These calculated values have been blurred a little, so none is exact

1. polar orthorhombic HfO2, Zr on Hf's site next to a vacancy of O: approximate HSE06 charge-neutral pair binding energy -0.03 eV